Formula  Symmetry  Method  Static εr
Fr2CsGa3As6O21  P-1  ML-r2SCAN  7.7
Pr2Sm3Co5O15  Pnma  ML-r2SCAN+U and HSE06  17.4
zinc tungsten oxide (ZnW6O12)  R-3  ML-r2SCAN  14.4
SrMn2P2  I4/mmm  ML-r2SCAN+U and HSE06  21.7